* Cs$_{2}$GdYS$_{4}$ [P-3m1, #164]: ML-r2SCAN (remark: without LO-TO splitting) highest-frequency Γ mode without LO–TO splitting 295 1/cm
* Ba$_{2}$BeCr$_{2}$SbO$_{10}$ [P3m1, #156]: ML-r²SCAN+U (remark: without LO-TO splitting) highest-frequency Γ mode without LO–TO splitting 865 1/cm
* Ag$_{3}$Cu [Pmmn, #59]: ML-r2SCAN (remark: without LO-TO splitting) highest-frequency Γ mode without LO–TO splitting 184 1/cm
* Sr2AlRuO6 [R-3m]: ML-r2SCAN (remark: without LO-TO splitting) highest-frequency Γ mode without LO–TO splitting 819 1/cm
* MnZnCo$_{9}$Pt [C2/m, #12]: ML-r2SCAN (remark: without LO-TO splitting) highest-frequency Γ mode without LO–TO splitting 289 1/cm
* Ca3SiN3H [C2/c]: ML-r2SCAN (remark: without LO-TO splitting) highest-frequency Γ mode without LO–TO splitting 1207 1/cm
* PtSn$_{2}$BP$_{4}$ [I-42m, #121]: ML-HSE06+D3 (remark: without LO-TO splitting) highest-frequency Γ mode without LO–TO splitting 636 1/cm
* SiGe$_{3}$TeS$_{4}$ [P1, #1]: ML-r²SCAN+rVV10 (remark: without LO-TO splitting) highest-frequency Γ mode without LO–TO splitting 528 1/cm
* Y$_{6}$WO$_{12}$ [R-3, #148]: ML-r2SCAN (remark: without LO-TO splitting) highest-frequency Γ mode without LO–TO splitting 799 1/cm
* YNb$_{2}$Fe$_{4}$As$_{14}$ [Immm, #71]: ML-r2SCAN (remark: without LO-TO splitting) highest-frequency Γ mode without LO–TO splitting 324 1/cm
* ZnRhF$_{6}$ [R-3, #148]: ML-PBEsol+U (remark: without LO-TO splitting) highest-frequency Γ mode without LO–TO splitting 604 1/cm
* TlUO$_{3}$ [Pm-3m, #221]: ML-r²SCAN+U (remark: without LO-TO splitting) highest-frequency Γ mode without LO–TO splitting 440 1/cm
* FePd$_{3}$Au$_{4}$ [P4/mmm, #123]: ML-r2SCAN (remark: without LO-TO splitting) highest-frequency Γ mode without LO–TO splitting 201 1/cm
* Ca$_{2}$ZnMnSb [Cmc2$_{1}$, #36]: ML-r²SCAN+rVV10 (remark: without LO-TO splitting) highest-frequency Γ mode without LO–TO splitting 232 1/cm
* rhenium dioxide [I4/mmm, #139]: ML-r²SCAN0 (remark: without LO-TO splitting) highest-frequency Γ mode without LO–TO splitting 817 1/cm
* La6Ce3N10 [C2/m]: ML-r2SCAN (remark: without LO-TO splitting) highest-frequency Γ mode without LO–TO splitting 551 1/cm